Q: What does ML-r²SCAN give for LaNiRhSb2 in P4/nmm?
A: The C11 is 172 GPa.

Task: estimate the ML-r²SCAN result for cubic Mn3Co in Fm-3m, No. 225.
Answer: interconnect figure of merit ρλ 13.5 ×10⁻¹⁶ Ω m²

Task: estimate the ML-r²SCAN result for orthorhombic Ti2CuIrSb2 in Cmmm, No. 65.
Answer: average volume per atom 18.2 Å^3/atom

Task: estimate the ML-r²SCAN result for tetragonal Ta4WC4 in P4/nmm, No. 129.
Answer: ρ_calc 15.1 g/cm³

Task: estimate the ML-r2SCAN shifted to the HSE06 gap result for orthorhombic Cd3(BO3)(PO4) in Pna21, No. 33.
Answer: photon energy hν at the 1 per micron onset of direct absorption 4.88 eV

Q: What does ML-HSE give for monoclinic CsRb2InAs2 in C2/m, No. 12?
A: The electronic part of the polarisability (αel) is 33.8 Å³ per formula unit.

Task: estimate the ML-r²SCAN result for orthorhombic Ca2SrO3 in Cmc21, No. 36 (T = 300 K).
Answer: median mean free path (MFP) of heat-conducting phonons 47 nm

Q: What does ML-r²SCAN give for tetragonal DyAl in P4/mmm, No. 123?
A: The volume-specific absorption cross-section σ_abs/V of a small sphere in H₂O (400–700 nm) is 11.9 μm²/μm³.